Q: What does ML-DFT-r2SCAN give for Mo3Ca on amorphous ZrO2 (remark: a learned potential made the glass; this method failed a lab check)?
A: The effective gate work function φm,eff is 3.55 eV.

Q: What does an ML model of the study of adsorption in HSE06 (starting from r2SCAN+rVV10's structures) give for the (110) face of BiIn3Te2 in I4/mmm, #139?
A: The S adsorption energy (HSE06) is 0.23 eV.

Q: What does ML-DD-RSH-CAM with spin-orbit coupling give for LaBe2B3O8 in P21212?
A: The predicted energy gap is 9.18 eV.

Task: estimate the ML-r2SCAN on a learned potential's paths result for interstitial Sr diffusion in SrBi3BRuO9 in Pnma, #62 (ion charge: 2, path: the easiest).
Answer: migration energy ΔEm 0.79 eV

Task: estimate the ML-DFT-HSE06 result for Ba3Ca9La8Bi12 in Cm.
Answer: predicted energy gap 0.00 eV

Q: What does an ML model of the study of adsorption in HSE06 (starting from r2SCAN's structures) give for the (001) face of ScNi3Au9 in C2/m, #12?
A: The F adsorption energy (HSE06) is 0.60 eV.

Q: What does ML-GW (G₀W₀@HSE06) give for Tl3Au5S4 in R-3m, #166?
A: The predicted energy gap is 2.17 eV.

Task: estimate the ML-DFT-r2SCAN result for amorphous Fe79P12Co9 (remark: a learned potential made the glass; the modulus is about 15% above a fully relaxed glass's).
Answer: elastic modulus (E) 148 GPa

Task: estimate the ML-DFT-HSE06 result for Zr on Si's site in Ca2Mg2GeSi in P4mm (remark: further charges may be stable).
Answer: (0/−) charge transition level above the VBM 0.31 eV

Q: What does ML-r2SCAN+U+rVV10 give for Cs2Ti3Cl15 in P21/m, #11 (at 300 K)?
A: The lattice thermal conductivity κ_pure of isotopically pure material is 0.44 W/(m·K).

Q: What does ML-DFT-HSE06 give for an At-for-O substitution (At_{O}) in Be3Nb2O8 in R-3m, #166 (remark: further charges may be stable)?
A: The (+/0) charge transition level above the VBM is 3.94 eV.

Q: What does ML-DFT-r2SCAN give for C13H9BF2N2S in Cc (remark: without LO-TO splitting)?
A: The highest phonon wavenumber at q = 0 (without LO–TO splitting) is 3078 cm^-1.

Task: estimate the ML-r2SCAN+rVV10 with HSE06 band edges result for a vanadium-for-Ru substitution in Ti2Ga2IrRu2Rh in P21, #4 (in the growth that favours it most) (remark: further charges may be stable).
Answer: energy of defect formation with the Fermi level at the gap centre 0.81 eV

Task: estimate the ML-HSE06+SOC result for an InxGa1−xAs (x = 0.4375)/InxGa1−xAs (x = 0.3125) heterostructure on a (001) InP substrate (remark: this method failed a lab check).
Answer: valence band offset ΔEv (positive if lower in the second layer) -0.05 eV

Q: What does ML-DFT-r2SCAN give for the (001) surface of Hf2As3PO14 in P212121?
A: The ionization potential is 8.15 eV.

Task: estimate the ML-r2SCAN+rVV10 with HSE06 band edges result for the BaHBr (001)/rhombohedral LaAlO3 (01-12) interface.
Answer: valence band offset ΔEv (positive if lower in the substrate) -0.07 eV